1L-BiOI supported on TiC(100) by ML-r2SCAN+rVV10 → unrelaxed W_sep 0.33 J/m²
tetragonal Mg8Hf8Ge15RuBi32 [P-4, no. 81] by ML-evGW0 → estimated energy gap 0.45 eV
NaLiCa4Sb2O2 [I4/mmm] by ML-r2SCAN and r2SCAN+rVV10 → static k value 16.7
ZrGa2 on CdSe(0001) by ML-r2SCAN with HSE06 band edges (remark: this method failed a lab check) → electron barrier height -0.50 eV